Estimates for ideal, clean interfaces

At the surrogate r²SCAN+rVV10 level, Pd(110) on Fe<sub>3</sub>O<sub>4</sub>(110) shows a work of separation of 2.4 J/m².
At the surrogate r²SCAN+rVV10 level, an Au(111) coating on Nb<sub>2</sub>O<sub>5</sub>(100) (remark: this method failed a lab check: a work of adhesion's change between two substrates) shows a work of separation of 0.6 J/m².